Estimated by a model fitted to DFT

Fm-3m Ag(111) on R-3m PdCoO2(01-15) by ML-r2SCAN+rVV10 → interface separation energy 2.22 J/m^2
NbSi$_2$ (10-10)/PdGa (100) interface by ML-r2SCAN+rVV10 → interface separation energy 2.86 J/m^2
V$_5$Si$_3$ (101)/Ag (110) interface by ML-r2SCAN+rVV10 → interface separation energy 2.28 J/m^2
Ni (111)/CdCl$_2$ (0001) interface by ML-r2SCAN+rVV10 (remark: this method failed a lab check: work of separation) → interface separation energy 0.38 J/m^2
AlP (110)/LiZnP (110) interface by ML-r2SCAN+rVV10 → interface separation energy 1.84 J/m^2
IrO$_2$ (110)/Ru$_2$Si (001) interface by ML-r2SCAN+rVV10 → interface separation energy 3.08 J/m^2
YRh$_2$ (111)/SiC$_2$N$_4$ (111) interface by ML-r2SCAN+rVV10 (remark: this method failed a lab check: work of separation) → interface separation energy 2.05 J/m^2
Fm-3m Pb(100) on Fm-3m NaI(100) by ML-r2SCAN+rVV10 (remark: this method failed a lab check: work of separation) → interface separation energy 0.26 J/m^2
Fd-3m ZrMo2(100) on P63mc Ru7B3(0001) by ML-r2SCAN+rVV10 → interface separation energy 5.23 J/m^2
DyH$_2$ (111)/Zr$_2$InN (0001) interface by ML-r2SCAN+rVV10 → interface separation energy 2.27 J/m^2
Fd-3m Bi2Ir2O7(110) on R-3m RbDyO2(10-14) by ML-r2SCAN+rVV10 (remark: this method failed a lab check: work of separation) → interface separation energy 1.49 J/m^2
Sb$_2$AsS$_2$ (20-1)/AgBr (110) interface by ML-r2SCAN+rVV10 → interface separation energy 0.5 J/m^2
FeAs$_2$ (010)/CuInSe$_2$ (103) interface by ML-r2SCAN+rVV10 → interface separation energy 0.91 J/m^2
cubic C (111)/Ge$_4$As$_2$Te$_7$ (0001) interface by ML-r2SCAN+rVV10 → interface separation energy 0.76 J/m^2
CoGa (110)/CuAl$_2$ (211) interface by ML-r2SCAN+rVV10 → interface separation energy 3.19 J/m^2
Ti (10-11)/CoSn (0001) interface by ML-r2SCAN+rVV10 → interface separation energy 4.74 J/m^2
P4/mmm Ba2Nb5O9(001) on Pm-3m CsCl(110) by ML-r2SCAN+rVV10 (remark: this method failed a lab check: work of separation) → interface separation energy 0.53 J/m^2
Pm-3n Mo3Si(100) on Cmcm CaSO4(010) by ML-r2SCAN+rVV10 (remark: this method failed a lab check: work of separation) → interface separation energy 0.68 J/m^2
PaAs$_2$ (001)/PdS (001) interface by ML-r2SCAN+rVV10 (remark: this method failed a lab check: work of separation) → interface separation energy 1.66 J/m^2
Nb (110)/NbPd$_3$ (101) interface by ML-r2SCAN+rVV10 → interface separation energy 4.17 J/m^2
MgIn$_2$S$_4$ (100)/AlP (100) interface by ML-r2SCAN+rVV10 → interface separation energy 2.2 J/m^2
MnPd (001)/FeB (001) interface by ML-r2SCAN+rVV10 → interface separation energy 4.13 J/m^2
ThNi$_2$ (10-11)/Sr$_2$Nb$_5$O$_9$ (001) interface by ML-r2SCAN+rVV10 → interface separation energy 1.73 J/m^2
C2/m Hf2Te(100) on Fm-3m SrO(100) by ML-r2SCAN+rVV10 (remark: this method failed a lab check: work of separation) → interface separation energy 0.99 J/m^2